Output of a DFT surrogate for known or invented materials

orthorhombic silver tetrathioarsenate (Ag$_3$AsS$_4$) (Pmn2$_1$), Ni$_\text{As}$
functional: ML-r2SCAN with HSE06 band edges
remark: further charges may be stable
(+/0) level relative to the valence band maximum: 0.49 eV

single-layer GaTe supported on PdTe$_2$
functional: ML-r2SCAN+rVV10
work of adhesion W$_{adh}$ for rigid separation: 0.26 J/m^2

Pbca PdSe2(001) on R3m InSe(0001)
functional: ML-r2SCAN+rVV10
remark: this method failed a lab check
interface separation energy: 0.29 J/m^2

SrIrO3 (Cmcm), Sr and Ir on each other's sites, charge: 0
functional: ML-r²SCAN
formation energy of a pair of neighbouring anti-site defects: 5.31 eV

orthorhombic Si$_2$CN$_4$(100) grown on antifluorite K$_2$S(111), coincidence cell 4
functional: ML-r2SCAN+rVV10 with HSE06 band edges
ΔE$_v$ (Si$_2$CN$_4$ relative to K$_2$S): -1.43 eV

a-Y2O3–SiO2–MgO (33.3 mol% Y2O3, 49.3 mol% SiO2, 17.3 mol% MgO)
functional: ML-r²SCAN
remark: a learned potential made the glass
low-frequency dielectric constant: 12.0

monoclinic Na$_2$SrMg(PS$_4$)$_2$ (C2/c), 300 K
functional: ML-r²SCAN
phonon thermal conductivity of the isotopically pure crystal: 0.67 W m⁻¹ K⁻¹

CaMgInSn (Pmmm)
functional: ML-r²SCAN
formation energy per atom: -0.40 eV atom⁻¹

triclinic copper(II) ultraphosphate (CuP$_4$O$_{11}$) (P$\bar{1}$), (101) surface, from the bulk band edges
functional: ML-r2SCAN+U
VBM depth below vacuum: 8.48 eV

trigonal La$_2$O$_3$(0001) with a tetragonal KrF$_2$(101) overlayer
functional: ML-r2SCAN+rVV10
remark: this method failed a lab check
interface separation energy: 1.11 J/m^2

orthorhombic DyNiGe (Pnma)
functional: ML-r²SCAN
bulk modulus B$_0$: 114 GPa

glassy Se$_{0.73}$Si$_{0.15}$As$_{0.12}$
functional: ML-r2SCAN+D3
remark: a learned potential made the glass
formation energy: -0.16 eV atom⁻¹